All values below are estimates from a machine-learned model of what the named method would give, not calculations or measurements. Some random noise has been added.

Based on ML-HSE06, the neutral binding energy (referenced to the two isolated neutral defects, positive if pairing is favoured) for a defect pair in Si (Fd-3m) with an extra Co atom between lattice sites next to the Cu_i defect is estimated at 0.77 eV.
Note on one Pt atom in place of a host Ge atom with Mo on the Ge sublattice as its nearest neighbour in germanium (remark: all defects neutral): defect-defect binding energy with ML-HSE06 is 0.3 eV.
Note that the ML-HSE06 neutral-pair binding energy (positive when the pair is more stable than its separate neutral parts) for silicon with the Ni_Si substitutional defect sitting right next to Zr substituting for Si is 1.87 eV.
With ML-HSE06, the pair binding energy (neutral charge states, negative if unbound) for Nb substituting for Ge immediately neighbouring substitutional Hf on the Ge site in SiGe is 1.0 eV.
With exchange and correlation described by ML-HSE06, the trapping energy (energy released when the neutral cluster binds one more neutral interstitial) for a vacancy whose nearest neighbours include three P in germanium after capturing a single Ag interstitial is 3.96 eV.
Our ML-HSE06 estimate of the neutral complex binding energy for an extra C atom between lattice sites paired with Ag on the Si sublattice at nearest-neighbour distance in Si (Fd-3m) is about 1.84 eV.
Next is the complex formed when one Au atom in an interstitial position joins the dopant-decorated vacancy Ga3V in germanium, where ML-HSE06 puts the trap binding energy (last interstitial only, all species neutral, positive if trapped) at 4.55 eV.
Our ML-HSE06 estimate of the binding energy (cost of moving the two defects far apart, all species neutral) for a pair of adjacent defects in SiGe comprising the H interstitial and a single Fe interstitial is about 1.8 eV.
The pair binding energy obtained with ML-HSE06 for one Ti atom in an interstitial position in the first coordination shell of one S atom in an interstitial position in Ge (Fd-3m) (remark: all defects neutral) is 1.0 eV.
Q: What is the ML-HSE06 defect binding energy (pair and separate parts all uncharged, positive means bound) for SiGe, ordered as zinc blende (the real alloy is random) with a single F interstitial sitting right next to Cu occupying one Ge site? A: about 1.0 eV.
With exchange and correlation described by ML-HSE06, the neutral-pair binding energy for an interstitial N atom with the Re-on-Si substitution as its nearest neighbour in Si (Fd-3m) is 1.91 eV.
With ML-HSE06, the attachment energy (one extra neutral interstitial joining a neutral cluster, positive if bound) for one O atom in an interstitial position bound to a vacancy with four Be on neighbouring lattice sites in germanium is about 4.12 eV.
For the product of interstitial Ni falling into a vacancy in Si (Fd-3m), ML-HSE06 gives the pair binding energy (neutral charge states, negative if unbound) as 3.2 eV.
According to ML-HSE06, the defect-pair binding energy (all species neutral, positive for attraction) for SiGe, ordered as zinc blende (the real alloy is random) containing W occupying one Si site and Pt occupying one Si site as nearest neighbours equals 0.97 eV.
Checked the ML-HSE06 binding energy for substitutional Ca on the Si site as a nearest neighbour of a single Be atom replacing Si in SiGe (F-43m) (remark: all defects neutral) and got about 0.85 eV.
At the ML-HSE06 level, the pairing energy (isolated neutral defects minus neutral pair, positive if bound) for Hf on a host lattice site in the first coordination shell of a single Hf atom replacing Si in silicon is about 2.0 eV.
